Estimated by a model fitted to DFT

orthorhombic RuB₂ (110) with a D0a TaNi₃ (100) overlayer was studied in ML-predicted r²SCAN+rVV10, where its W_sep equals 4.7 J m⁻². Within ML-predicted r²SCAN+rVV10, cubic SrTl (100) with a delafossite PtCoO₂ (011̄2) overlayer is found to have a W_sep of 2.4 J m⁻².